Machine-learning estimates, not calculations

Compound & Space group & System & Method & Remark & Result \\
\hline
wurtzite GaN & P63mc & vacancy of Ga next to interstitial vanadium (V, which isn't a vacancy) & ML-HSE & shallow levels aren't counted & (0/−1) thermodynamic transition level below the conduction band edge 0.74 eV \\
silicon & - & extra, interstitial chromium atom next to an extra, interstitial nitrogen atom & ML-estimated HSE06 & - & Fermi-level-dependent binding energy at the valence band's top 0.96 eV \\